Estimated by a model fitted to DFT

According to ML-predicted r2SCAN+rVV10, tetragonal Y2BiO2(001) on rhombohedral PtTe(0001) has a work of separation of 2 J/m².
At the ML-predicted r2SCAN+rVV10 level, tetragonal ZnCN2(100) on hexagonal BeO(10-10) shows a work of separation of 0.7 J/m².
At the ML-predicted r2SCAN+rVV10 level, orthorhombic FeB(110) on rhombohedral PdCoO2(0001) shows a work of separation of 4.4 J/m².
At the ML-predicted r2SCAN+rVV10 level, tetragonal SnF4(001) on orthorhombic BaH2(100) shows a work of separation of 1.1 J/m².
At the ML-predicted r2SCAN+rVV10 level, C15 ZrW2(111) on rhombohedral Al2O3(01-12) (remark: this method failed a lab check: work of separation) shows a work of separation of 2.2 J/m².
At the ML-predicted r2SCAN+rVV10 level, hexagonal MoC(10-10) on L12 VIr3(110) shows a work of separation of 5.4 J/m².
At the ML-predicted r2SCAN+rVV10 level, hexagonal NbN(10-10) on bcc Ta(110) shows a work of separation of 4.4 J/m².
At the ML-predicted r2SCAN+rVV10 level, tetragonal Sn(110) on bcc V(110) shows a work of separation of 2.8 J/m².
According to ML-predicted r2SCAN+rVV10, NaTl-type LiGa(110) on tetragonal CoPt(100) has a work of separation of 3.3 J/m².
At the ML-predicted r2SCAN+rVV10 level, R-3c Ga2O3(0001) on R-3m RbPrSe2(0001) shows a work of separation of 0.7 J/m².
At the ML-predicted r2SCAN+rVV10 level, delafossite PtCoO2(0001) on hexagonal BeO(0001)A (remark: this method failed a lab check: work of separation) shows a work of separation of 1.9 J/m².
At the ML-predicted r2SCAN+rVV10 level, fcc Au(100) on tetragonal Hf2Si(101) shows a work of separation of 3.6 J/m².